Surrogate-model predictions

With ML-predicted HSE06, we obtain for I on O's site next to Lu on Hf's site in monoclinic HfO2 (space group P21/c) (remark: shallow levels aren't counted) a (6+/4+) charge transition level above the VBM of 0.46 eV.